Estimated by a model fitted to DFT

Compound	Functional	Remark	Work of separation [J m-2]
Ni(001) on Mo2N(100) (anti-anatase structure)	ML-r2SCAN+rVV10	this method has passed no lab check, and failed one on pairs that react	3.9
hexagonal GaN (11-20)/Sr2Si (001) interface	ML-r2SCAN+rVV10	-	1.2
Ti3AlN (111)/NiPS3 (001) interface	ML-r2SCAN+rVV10	this method failed a lab check: work of separation	2.6
BaMg2P2 (0001)/Na3P (0001) interface	ML-r2SCAN+rVV10	-	0.7
Li2Se (111)/InP (111)B interface	ML-r2SCAN+rVV10	-	0.7
P42/mnm TaO2(101) on P-3m1 MgAl2C2(0001)	ML-r2SCAN+rVV10	this method failed a lab check: work of separation	1.8
P4mm PbTiO3(100) on P-3m1 SrMg2Sb2(0001)	ML-r2SCAN+rVV10	-	1.4
SrPd5 (10-10)/MoP (10-11) interface	ML-r2SCAN+rVV10	-	3.5
Pd7Se4 (100)/Na (110) interface	ML-r2SCAN+rVV10	-	1.6
Sr2TiO4 (001)/KMgH3 (110) interface	ML-r2SCAN+rVV10	-	0.5
ZnAl2Te4 (100)/TiNiSn (100) interface	ML-r2SCAN+rVV10	-	1.4
TiSb2 (110)/YScO3 (110) interface	ML-r2SCAN+rVV10	this method failed a lab check: work of separation	1.7